These calculated values have been blurred a little, so none is exact

| Compound | Space group | System | Theory | Remark | Result |
|---|---|---|---|---|---|
| monoclinic ZrO2 | P21/c | Ta on Zr's site next to interstitial O | approximate HSE06 hybrid DFT | Ta_Zr–O_i(-2) is lower with its parts further apart | (2-/-) defect level above the top of the valence band 4.76 eV |
| rock-salt MgO | - | magnesium-site boron paired with magnesium-site lithium (BMg–LiMg) | approximate HSE06 hybrid DFT | - | (0/+) defect level above the top of the valence band 0.2 eV |
| cubic diamond (C) | - | substitutional arsenic paired with substitutional sulfur (AsC–SC) | approximate HSE06 hybrid DFT | As_C–S_C(0) has rearranged away from the named sites; the host may rearrange around As_C–S_C(0); As_C–S_C(-1) has rearranged away from the named sites; the host may rearrange around As_C–S_C(-1) | acceptor ionization energy (-/0) 3.14 eV |
| diamond cubic Si | Fd-3m | Zn on Si's site next to interstitial C | approximate HSE06 hybrid DFT | Zn_Si–C_i(+1) can rearrange into a lower defect; Zn_Si–C_i(+1) has rearranged away from the named sites; the host may rearrange around Zn_Si–C_i(+1); Zn_Si–C_i(0) can rearrange into a lower defect; Zn_Si–C_i(0) has rearranged away from the named sites; the host may rearrange around Zn_Si–C_i(0); Zn_Si–C_i can rearrange into a lower defect | (0/+) defect level above the top of the valence band 0.21 eV |
| wurtzite AlN | - | aluminum-site lithium paired with a nitrogen monovacancy (LiAl–VN) | approximate HSE06 hybrid DFT | - | (2-/-) defect level above the top of the valence band 5.51 eV |
| corundum (Al2O3) | - | aluminum-site carbon paired with oxygen-site fluorine (CAl–FO) | approximate HSE06 hybrid DFT | C_Al–F_O can rearrange into a lower defect | (0/+) defect level above the top of the valence band 4.95 eV |
| alpha-quartz SiO2 | P3221, #154 | silicon-site carbon paired with silicon-site magnesium (CSi–MgSi) | approximate HSE06 hybrid DFT | C_Si–Mg_Si can rearrange into a lower defect | acceptor ionization energy (-/0) 2.32 eV |
| orthorhombic hafnium oxide HfO2 | Pca21, #29 | hafnium-site magnesium paired with oxygen-site nitrogen (MgHf–NO) | approximate HSE06 hybrid DFT | - | (2+/3+) defect level above the top of the valence band 1.52 eV |
| β-Ga2O3 | C2/m, #12 | gallium-site indium paired with oxygen-site nitrogen (InGa–NO) | approximate HSE06 hybrid DFT | - | acceptor ionization energy (-/0) 1.62 eV |
| beta-Si3N4 | - | silicon-site tin (SnSi) | approximate HSE06 hybrid DFT | - | (2-/0) defect level above the top of the valence band 4.19 eV |
| rhombohedral perovskite AlLaO3 | - | aluminum-site magnesium paired with aluminum-site silicon (MgAl–SiAl) | approximate HSE06 hybrid DFT | - | (0/+) defect level above the top of the valence band 0.14 eV |
| wurtzite GaN | P63mc | Zn on Ga's site next to a vacancy of Ga | approximate HSE06 hybrid DFT | Zn_Ga–v_Ga(-4) may not be converged; Zn_Ga–v_Ga can rearrange into a lower defect | (4-/3-) defect level above the top of the valence band 3.27 eV |